Rough figures, taken from calculations and perturbed at random

We ran approximate HSE06 on La on Hf's site next to W on Hf's site in monoclinic HfO2 (space group P21/c) (remark: the host may rearrange around La_Hf(+2)) and found that its binding energy of the complex (Fermi level at the host's own trapped hole's level, positive means attraction) is -0.3 eV. We ran approximate HSE06 on Mg_Zn–Zn_Ga in InGaZnO4 (space group P2/m, #10) (ordered alloy) and found that its binding energy of the complex (Mg_Zn^× + Zn_Ga^× ⇌ (Mg_Zn–Zn_Ga)^×, positive means attraction) is -0.04 eV.